Neural-network predictions for known or invented materials (not simulated directly):

[ML-r2SCAN+rVV10] glassy Y-Sc-Sr-O-N (cation ratio Y:Sc:Sr = 51:29:20, N/(N+O) = 0.28) (remark: a learned potential made the glass): formation energy E_f = -3.02 eV per atom
[ML-r2SCAN+rVV10] glassy Sn–Se (32 at.% Sn and 68 at.% Se) (remark: a learned potential made the glass): formation energy E_f = -0.26 eV per atom